{"compound": "C20H20N2NiO10", "space_group": "P-1", "method": "ML-r2SCAN+rVV10", "valence-band hole effective mass [m0]": 11.2}
{"compound": "NaSmSe2", "space_group": "#166", "system": "Mg on the Sm site", "method": "ML-r2SCAN+rVV10 with HSE06 band edges", "remark": "further charges may be stable; 4f levels left out", "(-1/0) charge transition level above the VBM [eV]": 0.33}
{"compound": "NbCuGe₇Tl (001) surface", "space_group": "Cm, No. 8", "method": "ML-r²SCAN", "E_surf [J/m²]": 0.37}
{"compound": "Hf2Co3Cu4", "space_group": "Fmmm", "method": "ML-r²SCAN", "Drude plasma frequency [eV]": 3.48}
{"compound": "TiTa₂Tc₂Co", "space_group": "Pmma, No. 51", "method": "ML-r²SCAN", "incompressibility [GPa]": 234}
{"compound": "BaMg₅N₄", "space_group": "P-3m1, No. 164", "system": "Nᵢ center", "method": "ML-HSE", "remark": "further charges may be stable", "(-1/0) charge transition level above the VBM [eV]": 1.49}
{"compound": "TiNb2MoC4", "space_group": "R-3m", "method": "ML-r²SCAN", "Drude plasma frequency [eV]": 5.16}
{"compound": "Sr₂Hf₃SiO₁₀", "space_group": "Fm-3m, No. 225", "system": "temperature: 300", "method": "ML-r²SCAN", "directionally averaged lattice thermal conductivity κ_l at room temperature for a monoisotopic composition (Peierls–Boltzmann equation, r2SCAN) [W/(m K)]": 3.5}
{"compound": "Nb₂Ni₃Ge (10-11) surface", "space_group": "P6₃/mmc, No. 194", "method": "ML-r²SCAN", "workfunction [eV]": 3.99}
{"compound": "Nb2AlC on InGaAs2(110)", "method": "ML-r2SCAN with HSE06 band edges", "remark": "this method failed a lab check", "electron injection barrier [eV]": -0.28}
{"compound": "TiSb₂ deposited on F-terminated diamond (110)", "method": "ML-r2SCAN with HSE06 band edges", "remark": "this method failed a lab check", "electron injection barrier [eV]": 0.86}
{"compound": "sodium sulfate", "space_group": "Cmcm, No. 63", "method": "ML-HSE", "static dielectric constant": 6.47}
{"compound": "non-crystalline Ga–Ge–As–Te–Se (12 at.% Ga, 18 at.% Ge, 11 at.% As, 16 at.% Te and 43 at.% Se)", "method": "ML-r2SCAN+D3", "remark": "a learned potential made the glass", "estimated E_gap (excl. tail states) [eV]": 1.41}
{"compound": "Ni₃SnO (310) surface", "space_group": "Pm-3m, No. 221", "method": "ML-r²SCAN", "workfunction [eV]": 4.58}
{"compound": "silver aluminate", "space_group": "P-4m2, No. 115", "system": "O_{Al} center", "method": "ML-r2SCAN with HSE06 band edges", "remark": "further charges may be stable", "(0/+1) charge transition level above the VBM [eV]": 0.87}
{"compound": "ZnGa₂GeN₄", "space_group": "I-42m, No. 121", "system": "temperature: 300", "method": "ML-r²SCAN", "directionally averaged lattice thermal conductivity κ_l at room temperature for a monoisotopic composition (Peierls–Boltzmann equation, r2SCAN) [W/(m K)]": 105}